# Estimates from a network trained on simulations (not calculations)

1. LiAgCeCl6 (C2/c, #15): ML-r2SCAN+rVV10 electron effective mass 39 m₀
2. MgCu2O4 (Pbcm, #57): ML-DFT-r2SCAN electron effective mass 1.18 m₀
3. SrTiVO6 (I-4, #82): ML-r2SCAN+U electron effective mass 7.6 m₀
4. Rb3Ce2LaO6 (C2/m, #12): ML-r2SCAN+rVV10 electron effective mass 0.79 m₀
5. Tl3NbO4 (Pnma, #62): ML-DFT-r2SCAN electron effective mass 0.67 m₀
6. Na2Sr(PO4)F (P2_1/c, #14): ML-r2SCAN+U electron effective mass 0.50 m₀
7. C12H12N2O8S (P-1): ML-r2SCAN+rVV10 electron effective mass 7.8 m₀
8. TbCr(PO4)2 (P-3, #147): ML-r2SCAN+U electron effective mass 10.5 m₀